Estimates, from a fitted model

Product: Ca3Rh4Ge13
ML-estimated specific resistance: 132 μΩ·cm
Product: Rb2AgH3
ML-estimated heat conductivity: 2.60 W m⁻¹ K⁻¹
Product: I4/mcm CsSn2I5
ML-estimated melting point: 650 K
Product: K2NaGaH6
ML-estimated band-gap energy: 4.13 eV